Neural-network predictions for real and hypothetical materials:

Calculations on amorphous Al42Mg31Si27 oxide with ML-r2SCAN meta-GGA (remark: a learned potential made the glass) yield a ΔE_form of -3.0 eV per atom.
With ML-r2SCAN+D3, we obtain for amorphous As0.15Sb0.33Se0.52 (remark: a learned potential made the glass) a ΔE_form of -0.1 eV per atom.
Calculations on amorphous As0.41S0.59 with ML-r2SCAN+D3 (remark: a learned potential made the glass) yield a ΔE_form of -0.1 eV per atom.
Calculations on amorphous Si37Ga27Se36 with ML-r2SCAN+D3 (remark: a learned potential made the glass) yield a ΔE_form of -0.3 eV per atom.